Estimated by a model fitted to DFT

alpha-Al2O3 in R-3c, K on Al's site next to S on O's site by ML-HSE06 (remark: shallow levels aren't counted) -> transition level above valence band (0/-1) 3.01 eV
wurtzite AlN in P63mc, Ga on Al's site next to Mn on Al's site by surrogate HSE06 -> binding energy (positive if they attract) (Ga_Al(0) + Mn_Al(+2) → Ga_Al–Mn_Al(+2)) -0.01 eV
In2O3 in Ia-3, P migration by the interstitial mechanism, bixbyite, charge +3 by ML-estimated r2SCAN -> migration barrier 1.65 eV
2H-MoS2, pair made of nickel replacing molybdenum and barium replacing molybdenum (Ni_Mo–Ba_Mo) by estimated HSE06 -> binding energy (positive if they attract) (between neutral defects) 1.13 eV
4H-SiC in P63mc, Al on Si's site next to F on C's site by ML-predicted HSE06 (remark: shallow levels aren't counted) -> transition level above valence band (+2/0) 1.56 eV
Si3N4 in P6_3/m, diffusion of interstitial carbon, β-phase, 2+ charge state by estimated r2SCAN -> migration barrier 0.96 eV
C in Fd-3m, interstitial N next to interstitial Ni by ML-HSE06 -> binding energy (positive if they attract) (N_i(0) + Ni_i(+1) → N_i–Ni_i(+1)) 2.09 eV
monoclinic ZrO2, pair made of a vacant oxygen site and sulfur replacing oxygen (Va_O–S_O) by ML-HSE06 -> binding energy (positive if they attract) (S_O(+6) + v_O(+2) → S_O–v_O(+8)) -1.49 eV
Cu, migration of the Y_Cu–Va_Cu pair by ML-estimated r2SCAN -> migration barrier 0.98 eV
CaF2 in Fm-3m, migration of the S_F–Va_F pair, fluorite-type, 2- charge state by ML-r2SCAN -> migration barrier 2.93 eV
sinoite (Si2N2O), pair made of the fluorine interstitial and germanium replacing silicon (F_i–Ge_Si) by estimated HSE06 (remark: shallow levels aren't counted) -> transition level above valence band (-1/-3) 5.75 eV
Si, pair made of the potassium interstitial and a substitutional indium dopant (K_i–In_Si) by estimated HSE06 -> binding energy (positive if they attract) (Fermi level at mid-gap) 0.61 eV